## NaLaSeS (R3m)
ML-HSE results
estimated band gap: 3.04 eV

## La6ZnGe2S14 (P3)
ML-HSE results
estimated band gap: 2.87 eV

## ZnCaGa4O8 (Imm2)
ML-HSE results
estimated band gap: 3.85 eV

## K4N7O6F (P2_1)
ML-HSE results
estimated band gap: 3.54 eV

## Ni4B6O13 (I-43m)
ML-HSE results
estimated band gap: 4.33 eV

## Sr2PdSe (I4_1/amd)
ML-GW (G0W0@r²SCAN) results
estimated band gap: 1.42 eV

## TbGd7Cu8Ge8 (P2_1/m)
ML-HSE results
remark: 4f levels left out
estimated band gap: 0.00 eV

## CsMn2Cl7 (P6_3/mcm)
ML-HSE results
estimated band gap: 1.27 eV